## Sc5PtAg2 (Pbam)
ML-DFT-r2SCAN results
CIELAB lightness L*: 75.0

## Sc₂Al₂Sn₂TePt₂Se (P4/mbm)
ML-DFT-r2SCAN results
CIELAB lightness L*: 76.0

## NaRuSi (P4/nmm)
ML-DFT-r2SCAN results
CIELAB lightness L*: 67.8

## Y₄GeSi₃ (Pmm2)
ML-DFT-r2SCAN results
CIELAB lightness L*: 70.8

## FY₄Pd₅ (P4/mmm)
ML-DFT-r2SCAN results
CIELAB lightness L*: 75.2

## Ba₂PdCu₃Sn₄ (P2/m)
ML-DFT-r2SCAN results
CIELAB lightness L*: 75.8

## Sc₃TiBi₂Sb₂ (R3)
ML-DFT-r2SCAN results
CIELAB lightness L*: 74.0

## Li₄B₃C₅ (Cmm2)
ML-DFT-r2SCAN results
CIELAB lightness L*: 53.9

## Hf₆V₁₁Mo₂Pt₁₂C₂ (P4₂/n)
ML-DFT-r2SCAN results
CIELAB lightness L*: 80.2

## Ca₄ScNb₃N₈ (R3̄m)
ML-DFT-r2SCAN results
CIELAB lightness L*: 57.5

## Zr₂IrGa₈ (P4/mmm)
ML-DFT-r2SCAN results
CIELAB lightness L*: 78.5

## DyPd₂Ge₂ (I4/mmm)
ML-DFT-r2SCAN results
CIELAB lightness L*: 74.1